{"formula": "3C-SiC (100) covered by HfGe", "xc": "ML-r2SCAN with HSE06 band edges", "remark": "this method failed a lab check", "φBn [eV]": 0.35}
{"formula": "monoclinic Sc4GaS3", "sg": "C2/m, No. 12", "xc": "ML-r2SCAN meta-GGA", "plasma frequency ωp [eV]": 3.59}
{"formula": "tetragonal ScTi2W", "sg": "P4/mmm, No. 123", "xc": "ML-r2SCAN meta-GGA", "G-modulus [GPa]": 42.5}
{"formula": "monolayer Bi2Te3 on Ru(11-20)", "xc": "ML-r2SCAN+rVV10", "unrelaxed work of adhesion [J/m²]": 4.07}
{"formula": "Re (10-10)–single-layer GaS interface", "xc": "ML-r2SCAN+rVV10 with HSE06 band edges", "remark": "this method failed a lab check", "φBn [eV]": 0.89}
{"formula": "W", "case": "dilute Ta impurity", "xc": "ML-r2SCAN meta-GGA", "enthalpy of dissolution of the solute from its elemental form [eV]": -0.53}
{"formula": "cubic Ni7H8", "sg": "Fm-3m, No. 225", "xc": "ML-r2SCAN meta-GGA", "G-modulus [GPa]": 71}
{"formula": "HfTiAl4Sn3Sb3", "sg": "P63/mmc", "xc": "ML-r2SCAN meta-GGA", "bulk elastic modulus [GPa]": 74}
{"formula": "monoclinic ScAg6Pd2Rh3F26", "sg": "C2/m, No. 12", "xc": "ML-r2SCAN meta-GGA", "remark": "without LO-TO splitting", "highest Γ-point phonon frequency [cm^-1]": 597}
{"formula": "P4/mmm TiAl (101)/R-3c Ga2O3 (01-12)", "xc": "ML-r2SCAN+rVV10 with HSE06 band edges", "remark": "this method failed a lab check", "φBn [eV]": 0.51}
{"formula": "tetragonal K3Na2Li4B3N6", "sg": "I4/mmm, No. 139", "xc": "ML-HSE06 hybrid DFT", "estimated bandgap energy [eV]": 3.52}
{"formula": "ZrPdP", "sg": "Pnma", "xc": "ML-r2SCAN meta-GGA", "estimated bandgap energy [eV]": 0.00}